Estimates for ideal, clean interfaces

| formula | functional | remark | result |
|---|---|---|---|
| TaB2(0001) grown on ThTe(110) | ML-r2SCAN+rVV10 | - | separation work 3.01 J/m² |
| TaN(10-10) [P-62m] grown on BaAu2O4(110) | ML-r2SCAN+rVV10 | this method failed a lab check: work of separation | separation work 3.96 J/m² |
| SiC(100) [F-43m] grown on Ba2ZnAs2(010) | ML-r2SCAN+rVV10 | - | separation work 1.98 J/m² |
| Pd7Se4(100) grown on MgTi2O5(110) | ML-r2SCAN+rVV10 | this method failed a lab check: work of separation | separation work 0.97 J/m² |
| TiSi2(010) [Cmcm] grown on Au2O3(100) | ML-r2SCAN+rVV10 | this method failed a lab check: work of separation | separation work 5.1 J/m² |
| MoN-ended MoN(11−20) with a RuAl(110) overlayer | ML-r2SCAN+rVV10 | this method has passed no lab check, and failed one on pairs that react | ideal work of separation (W_sep) 3.85 J/m² |
| Fm-3m Ag(110) on P-3m1 CaMg2Sb2(0001) | ML-r2SCAN+rVV10 | this method failed a lab check: work of separation | separation work 1.46 J/m² |
| P-421c Pd4Se(001) on Pnna GeAsSe(001) | ML-r2SCAN+rVV10 | this method failed a lab check: work of separation | separation work 1.66 J/m² |
| TaAs2(20-1) grown on Tm(10-10) | ML-r2SCAN+rVV10 | - | separation work 3.27 J/m² |
| RuO2(100) with a W(110) overlayer | ML-r2SCAN+rVV10 | this method has passed no lab check, and failed one on pairs that react | ideal work of separation (W_sep) 4.39 J/m² |
| P4/mbm Nb3B2(111) on P42/mnm MgSb2O6(101) | ML-r2SCAN+rVV10 | this method failed a lab check: work of separation | separation work 3.46 J/m² |
| Ta2GaC(0001) grown on NiSb2(101) | ML-r2SCAN+rVV10 | - | separation work 3.08 J/m² |
| Ti2AlC(0001) grown on PbI2(0001) | ML-r2SCAN+rVV10 | this method failed a lab check: work of separation | separation work 1.47 J/m² |
| WSi2(110) grown on Sr2PdO3(001) | ML-r2SCAN+rVV10 | this method failed a lab check: work of separation | separation work 1.18 J/m² |
| PtSn2(111) grown on TlInSe2(100) | ML-r2SCAN+rVV10 | this method failed a lab check: work of separation | separation work 0.39 J/m² |
| VSi-ended V3Si(001) with a RuAl(110) overlayer | ML-r2SCAN+rVV10 | this method has passed no lab check, and failed one on pairs that react | ideal work of separation (W_sep) 4.63 J/m² |
| Nb2GaC(0001) grown on Ni3Si(111) | ML-r2SCAN+rVV10 | - | separation work 4.94 J/m² |
| SrO(100) grown on BiOBr(001) | ML-r2SCAN+rVV10 | - | separation work 0.38 J/m² |
| Na(110) grown on cubic LaAlO3(110) | ML-r2SCAN+rVV10 | this method failed a lab check: work of separation | separation work 0.73 J/m² |
| AlP(111)A grown on BiI3(0001) | ML-r2SCAN+rVV10 | - | separation work 0.39 J/m² |
| R-3m RbTmO2(10-14) on P3121 BeF2(10-11) | ML-r2SCAN+rVV10 | - | separation work 0.82 J/m² |
| BeO(10−10) with a Rh(111) overlayer | ML-r2SCAN+rVV10 | this method failed a lab check: a work of adhesion's change between two substrates | ideal work of separation (W_sep) 0.95 J/m² |
| NbSe2(0001) grown on YPO4(100) | ML-r2SCAN+rVV10 | this method failed a lab check: work of separation | separation work 0.4 J/m² |
| F-43m InP(110) on Cc Cu2GeS3(010) | ML-r2SCAN+rVV10 | - | separation work 0.74 J/m² |